Surrogate-model predictions

| Crystal | Symmetry | Case | Method | Result |
|---|---|---|---|---|
| cubic BN | - | vacancy of N next to interstitial F | surrogate HSE06 | energy released by the reaction v_N(0) + F_i(-1) → v_N–F_i(-1) 2.67 eV |
| alpha-Al2O3 | - | B on Al's site next to interstitial Ni | ML-predicted HSE06 | binding energy (positive if they attract) (B_Al(-1) + Ni_i(0) → B_Al–Ni_i(-1)) 1.87 eV |
| wurtzite AlN | - | one Br atom in place of a host N atom in the first coordination shell of the Nb_Al substitutional defect | ML-estimated HSE06 | complex binding energy with E_F at the valence band's top -1.64 eV |
| silicon | - | Li_i interstitial beside a Se_Si substitution | ML-HSE06 | binding energy (positive if they attract) (Fermi level at the valence band's top) -0.77 eV |
| o-HfO2 | Pca21 | In_Hf-La_Hf pair | estimated HSE06 | binding energy (positive if they attract) (In_Hf(0) + La_Hf(0) → In_Hf–La_Hf(0)) 0.91 eV |
| 4H-SiC | P63mc | nearest-neighbor pair of a Sc_Si substitution and substitutional O on the C sublattice | surrogate HSE06 | neutral-state association energy 3.86 eV |
| Hf0.5Zr0.5O2 in hafnia's polar orthorhombic form, with Hf and Zr in alternate (001) planes | - | In in place of one Hf atom next to Ta at a Hf site | ML-predicted HSE06 | binding energy, neutral complex from neutral partners 4.23 eV |
| wurtzite ZnO | - | 1NN complex of N at a site normally held by O with Al at a site normally held by Zn | ML-estimated HSE06 | binding energy (positive if they attract) (Al_Zn(+1) + N_O(0) → Al_Zn–N_O(+1)) 0.03 eV |
| β-Ga2O3 | C2/m | Fe at an interstitial site directly beside Ni substituting for Ga | ML-HSE06 | energy gain upon Ni_Ga(0) + Fe_i(+2) → Ni_Ga–Fe_i(+2) 0.37 eV |
| zinc-blende ZnSe | - | Cl on Se's site next to Re on Zn's site | surrogate HSE06 | binding energy (positive if they attract) (Cl_Se(+1) + Re_Zn(0) → Cl_Se–Re_Zn(+1)) 0.36 eV |
| germanium | - | Cu_i-H_i complex | surrogate HSE06 | binding energy of the complex formed via Cu_i(+1) + H_i(-1) → Cu_i–H_i(0) 1 eV |
| 2H-WSe2 | P63/mmc | In on W's site next to a vacancy of W | ML-HSE06 | pair binding energy for a Fermi level at mid-gap 0.63 eV |
| monoclinic ZrO2 | - | Ga_O-W_Zr complex | ML-predicted HSE06 | association energy for Ga_O(+1) + W_Zr(+2) → Ga_O–W_Zr(+3) 0.75 eV |
| zinc-blende GaP | F-43m | Si occupying one Ga site as a nearest neighbour of Mn at a site normally held by Ga | surrogate HSE06 | binding energy for Mn_Ga(-2) + Si_Ga(+1) → Mn_Ga–Si_Ga(-1) 0.75 eV |
| InGaZnO4 | P2/m | missing O atom beside Te at an O site, an ordered alloy | surrogate HSE06 | neutral binding energy 0.79 eV |
| 2H-WS2 | P63/mmc | nearest-neighbor pair of an extra, interstitial Na atom and Se in place of one S atom | surrogate HSE06 | binding energy (positive if they attract) (Se_S(0) + Na_i(+1) → Se_S–Na_i(+1)) -0.08 eV |
| hexagonal La2O3 | - | N_O-Be_i pair | estimated HSE06 | neutral binding energy 1.69 eV |
| β-Si3N4 | - | one La atom in place of a host Si atom in the first coordination shell of one Zn atom in place of a host Si atom | ML-estimated HSE06 | association energy for La_Si(-1) + Zn_Si(-2) → La_Si–Zn_Si(-3) -1.05 eV |
| bixbyite Sc2O3 | - | interstitial Co next to interstitial Sc | ML-predicted HSE06 | complex binding energy for total charge +3 -0.13 eV |
| bixbyite In2O3 | - | 1NN complex of a single Y atom replacing In with the C_i defect | ML-estimated HSE06 | binding energy (positive if they attract) (Y_In(0) + C_i(0) → Y_In–C_i(0)) 0.25 eV |
| zinc-blende ZnS | - | nearest-neighbour configuration of Zr at a site normally held by Zn and a single Sn atom replacing Zn | ML-predicted HSE06 | pair binding energy (Sn_Zn(0) + Zr_Zn(0) → Sn_Zn–Zr_Zn(0)) 0.55 eV |
| wurtzite GaN | - | nearest-neighbor pair of a Fe_i interstitial and an extra, interstitial Be atom | estimated HSE06 | binding energy (positive if they attract) (Fermi level at the valence band's top) -1.57 eV |
| α-quartz GeO2 | - | substitutional C on the O sublattice paired with Ca in place of one Ge atom | estimated HSE06 | fixed-charge binding energy for C_O(+2) + Ca_Ge(+1) → C_O–Ca_Ge(+3) 6.1 eV |
| zinc-blende SiGe | F-43m | As occupying one Ge site adjacent to a single Na interstitial, an ordered alloy | ML-HSE06 | binding energy associated with As_Ge(+1) + Na_i(+1) → As_Ge–Na_i(+2) -0.35 eV |
| cubic ZnTe | - | substitutional lutetium on the zinc sublattice next to selenium in place of one tellurium atom | ML-estimated HSE06 | binding energy with pair and constituents neutral 0.3 eV |
| zinc-blende InP | F-43m | N at a site normally held by P adjacent to Ga on the In sublattice | estimated HSE06 | binding energy associated with Ga_In(0) + N_P(0) → Ga_In–N_P(0) -0.11 eV |
| bulk 2H-MoS2 | - | Mg_Mo-W_Mo pair | ML-estimated HSE06 | pair binding energy (Mg_Mo(-2) + W_Mo(0) → Mg_Mo–W_Mo(-2)) -0.05 eV |